Estimated by a model fitted to DFT

monoclinic HfO2 [P21/c], In on Hf's site next to La on Hf's site / ML-HSE06 / pair binding energy for a Fermi level at the conduction band's bottom -0.06 eV